Rough figures, taken from calculations and perturbed at random

{"formula": "GaInO4Zn", "sg": "P2/m", "case": "Al-N pair (Al_Ga–N_O), ordered arrangement of the alloy atoms", "xc": "approximate DFT-HSE06", "(0/-) acceptor level above the valence band [eV]": 2.23}
{"formula": "tetragonal O3SrTi", "sg": "I4/mcm", "case": "Mo_i migration, q = +6", "xc": "approximate DFT-HSE06", "remark": "In r2SCAN a form with the displaced host atom further from the guest, or the host further rearranged, lies up to 0.1 eV below the lowest compact form", "migration barrier in all three dimensions [eV]": 2.93}
{"formula": "rutile GeO2", "sg": "P4_2/mnm", "case": "F-N pair (F_O–N_O)", "xc": "approximate DFT-HSE06", "complex binding energy ((F_O-N_O)⁺ from F_O⁺ + N_O⁰, positive = bound) [eV]": -0.01}
{"formula": "sphalerite (SZn)", "case": "Ag-Cl pair (Ag_Zn–Cl_S)", "xc": "approximate DFT-HSE06", "complex binding energy ((Ag_Zn-Cl_S)⁺ from Ag_Zn⁰ + Cl_S⁺, positive = bound) [eV]": -0.08}
{"formula": "MgO", "sg": "Fm-3m", "case": "vacancy of O next to a vacancy of O", "xc": "approximate DFT-HSE06", "(3+/2+) triple donor level above the valence band [eV]": 2.56}
{"formula": "zinc-blende BN", "sg": "F-43m", "case": "vacancy-assisted diffusion of substitutional Sc on B sites, q = -3", "xc": "approximate DFT-r2SCAN", "migration barrier in all three dimensions [eV]": 4.32}
{"formula": "zircon-type HfO4Si", "sg": "I4_1/amd", "case": "W_i migration, q = +2, unpaired electrons: 2", "xc": "approximate DFT-r2SCAN", "migration energy barrier along the [0 0 1] direction [eV]": 1.33}
{"formula": "monoclinic HfO2", "case": "N-Cu pair (N_O–Cu_i)", "xc": "approximate DFT-HSE06", "remark": "N_O–Cu_i(+5) may not be converged", "(5+/4+) transition level above the valence band [eV]": 0.84}
{"formula": "α-Al2O3", "sg": "R-3c", "case": "Ge-H pair (Ge_Al–H_i)", "xc": "approximate DFT-HSE06", "(-/2-) double acceptor level above the valence band [eV]": 5.64}
{"formula": "4H-CSi", "case": "Mg-Sc pair (Mg_Si–Sc_Si)", "xc": "approximate DFT-HSE06", "complex binding energy ((Mg_Si-Sc_Si)²⁻ from Mg_Si⁻ + Sc_Si⁻, positive = bound) [eV]": -0.18}
{"formula": "wurtzite AlN", "case": "Ge-H pair (Ge_Al–H_i)", "xc": "approximate DFT-HSE06", "complex binding energy ((Ge_Al-H_i)⁰ from Ge_Al⁺ + H_i⁻, positive = bound) [eV]": 0.63}
{"formula": "alpha-quartz SiO2", "sg": "P3221", "case": "N on O's site next to interstitial F", "xc": "approximate DFT-HSE06", "remark": "N_O–F_i can rearrange into a lower defect; F_i can rearrange into a lower defect", "complex binding energy ((N_O-F_i)⁻ from N_O⁰ + F_i⁻, positive = bound) [eV]": -0.06}
{"formula": "diamond-cubic Si", "sg": "Fd-3m", "case": "Zr_i migration, q = 0, unpaired electrons: 2", "xc": "approximate DFT-r2SCAN", "remark": "At the lowest form or the saddle a carrier is only weakly bound, and spreads over much of the supercell", "migration barrier in all three dimensions [eV]": 1.91}
{"formula": "cuprite Cu2O", "sg": "Pn-3m", "case": "Na_i migration, q = +1", "xc": "approximate DFT-r2SCAN", "migration barrier in all three dimensions [eV]": 0.48}
{"formula": "tetragonal OSn", "sg": "P4/nmm", "case": "Cl_i migration, q = -1", "xc": "approximate DFT-HSE06", "energy barrier for migration within the (0 0 1) plane [eV]": 0.46}
{"formula": "bixbyite In2O3", "sg": "Ia-3", "case": "F on O's site next to N on O's site", "xc": "approximate DFT-HSE06", "(+/0) donor level above the valence band [eV]": 1.72}
{"formula": "ZrSiO4", "sg": "I41/amd", "case": "O vacancy", "xc": "approximate DFT-HSE06", "(-/2-) double acceptor level below the conduction band [eV]": 0.62}
{"formula": "alpha-GaN", "case": "B-vacancy pair (B_Ga–Va_Ga)", "xc": "approximate DFT-HSE06", "remark": "B_Ga–v_Ga can rearrange into a lower defect", "complex binding energy ((B_Ga-Va_Ga)³⁻ from B_Ga⁰ + Va_Ga³⁻, positive = bound) [eV]": 0.62}
{"formula": "bixbyite O3Y2", "case": "Zr replacing Y (Zr_Y)", "xc": "approximate DFT-HSE06", "(0/-) acceptor level above the valence band [eV]": 5.17}
{"formula": "monoclinic O2Zr", "case": "C-Mg pair (C_O–Mg_Zr)", "xc": "approximate DFT-HSE06", "complex binding energy (neutral defects, positive = bound) [eV]": 4.81}
{"formula": "C", "sg": "Fd-3m", "case": "Sn-C pair (Sn_C–C_i)", "xc": "approximate DFT-HSE06", "remark": "Sn_C–C_i(+1) may not be converged; Sn_C–C_i(0) may not be converged", "(+/0) donor level above the valence band [eV]": 1.34}
{"formula": "zinc-blende InP", "sg": "F-43m", "case": "Ga on P's site", "xc": "approximate DFT-HSE06", "remark": "Ga_P(+1) can rearrange into a lower defect", "(4+/+) transition level above the valence band [eV]": 0.05}
{"formula": "zinc-blende Si0.5Ge0.5", "sg": "F-43m", "case": "Ga-F pair (Ga_Si–F_i), ordered arrangement of the alloy atoms", "xc": "approximate DFT-HSE06", "remark": "Ga_Si–F_i(0) can rearrange into a lower defect; Ga_Si–F_i can rearrange into a lower defect; F_i(+1) can rearrange into a lower defect; F_i can rearrange into a lower defect", "complex binding energy ((Ga_Si-F_i)⁰ from Ga_Si⁻ + F_i⁺, positive = bound) [eV]": 0.35}
{"formula": "zinc-blende GaP", "sg": "F-43m", "case": "Au_i migration, q = +1", "xc": "approximate DFT-HSE06", "migration barrier in all three dimensions [eV]": 0.88}